* Pt2PdAl4 (space group R-3m): ML-DFT (r2SCAN) predicted SOC-corrected band gap 0.00 eV
* CaCu2Zn (space group P4/mmm): ML-DFT (r2SCAN) imaginary permittivity ε″ at 633 nm 9.4